Predictions of a model fitted to DFT for possibly hypothetical materials (not first-principles results).

(011)-oriented AlAgTeSe surface [I212121, #24] by ML-DFT (r2SCAN) => ionization potential (IP) 5.58 eV
(112)-oriented La2O2Te surface [I4/mmm, #139] by ML-r2SCAN+D4 => ionization potential (IP) 3.67 eV
(201)-oriented NbBr3Cl surface [C2/m, #12] by ML-r2SCAN+rVV10 => ionization potential (IP) 6.48 eV
C4H12N6O3 [P-1], (110) surface by ML-r2SCAN+rVV10 => ionization potential (IP) 5.98 eV
(010)-oriented PCl3 surface [P21/c, #14] by ML-r2SCAN+rVV10 => ionization potential (IP) 7.16 eV
(100)-oriented ZnMg2SeTe2 surface [Cmc21, #36] by ML-r2SCAN+rVV10 => ionization potential (IP) 6.19 eV
(010)-oriented B3AlTa12O36 surface [Cm, #8] by ML-DFT (r2SCAN) => ionization potential (IP) 7.14 eV
Rb2Li2PuO4 [P3], (11-20) surface by ML-r2SCAN+U => ionization potential (IP) 2.79 eV
(101)-oriented HgAgPO4 surface [P21/c, #14] by ML-DFT (r2SCAN) => ionization potential (IP) 6.45 eV
Ca2Mg2Ge6Te4S7 [Cmce], (010) surface by ML-DFT (r2SCAN) => ionization potential (IP) 5.12 eV
(110)-oriented PIO5 surface [C2/c, #15] by ML-DFT (r2SCAN) => ionization potential (IP) 8.41 eV
(11-23)-oriented Cu4GeAsAuS3 surface [R-3c, #167] by ML-r2SCAN+rVV10 => ionization potential (IP) 5.11 eV
ZnGa2Te2Se2 [C2], (11-1) surface by ML-DFT (r2SCAN) => ionization potential (IP) 5.70 eV
(10-10)-oriented TiTl2Si3O9 surface [P63/m, #176] by ML-r2SCAN+rVV10 => ionization potential (IP) 6.40 eV
(001)-oriented Mg5LaSb9Se9S11 surface [Pm, #6] by ML-r2SCAN+D4 => ionization potential (IP) 5.82 eV
Cs4Ti5Ag4O14 [C2], (11-1) surface by ML-DFT (r2SCAN) => ionization potential (IP) 4.57 eV
(010)-oriented LuBaS3 surface [P21/c, #14] by ML-DFT (r2SCAN) => ionization potential (IP) 4.92 eV
HoPSe4 [P-1], (010) surface by ML-r2SCAN+rVV10 (remark: 4f levels left out) => ionization potential (IP) 6.12 eV
CaSi2O5 [P-1], (110) surface by ML-DFT (r2SCAN) => ionization potential (IP) 6.83 eV
(0001)-oriented DyClF2 surface [R-3m, #166] by ML-r2SCAN+rVV10 (remark: 4f levels left out) => ionization potential (IP) 8.82 eV
Sc2MgO4 [P1], (010) surface by ML-r2SCAN+rVV10 => ionization potential (IP) 5.69 eV
(010)-oriented Ti2Al2O7 surface [P1, #1] by ML-DFT (r2SCAN) => ionization potential (IP) 7.47 eV
Li2Sr5Ca10Si4S18 [R-3m], (0001) surface by ML-r2SCAN+rVV10 => ionization potential (IP) 3.88 eV
AgIn2PS2 [I-4m2], (001) surface by ML-r2SCAN+rVV10 => ionization potential (IP) 5.67 eV